Machine-learning estimates, not calculations

Within ML-estimated DFT-r2SCAN, N migration by the interstitial mechanism in HfO2 [P21/c] (monoclinic, charge +3) is found to have a migration barrier of 1.88 eV.